Right, the ML-estimated heat conductivity of InSiAgS4 is 0.71 W/(m K). Right, the ML-estimated highest phonon frequency of Sn2As2S is 270 cm-1. Right, the ML-estimated shear modulus of In0.75Sb1.25Te3 is 22.5 GPa. Right, the ML-estimated static permittivity of the barium tantalum vanadium oxide Ba5Ta3VO15 is 34.6. Right, the ML-estimated volume per atom of SmMgAsF is 19.53 Å³ per atom. Right, the ML-estimated fundamental gap of EuCu3Ga4O12 (Im-3) is 1.3 electron-volts. Right, the ML-estimated fundamental gap of BaAg2Ge0.32Si0.68S4 is 2.7 electron-volts. Right, the ML-estimated Debye temperature of cubic yttrium selenide YSe13 (Fm-3c) is 178 K. Right, the ML-estimated electronic dielectric constant of Al0.108Nd0.012Ga0.38In0.5P is 8.8. Right, the ML-estimated coefficient of thermal expansion of the neodymium dysprosium oxide NdDyO3 is 6.8 10⁻⁶/K. Right, the ML-estimated Debye temperature of CdSiSb2 is 217 K. Right, the ML-estimated volume per atom of P2PbO7 is 13.46 Å³ per atom. Right, the ML-estimated bulk modulus of the barium tin fluoride BaSn2F6 is 26 GPa. Right, the ML-estimated fundamental gap of the silver neodymium oxide AgNdO2 is 3.5 electron-volts. Right, the ML-estimated fundamental gap of Hf0.8134Zr0.0166GeTe4 is 0.60 electron-volts. Right, the ML-estimated fundamental gap of the calcium indium iron phosphide Ca3In1.95Fe0.05P4 is 1.4 electron-volts.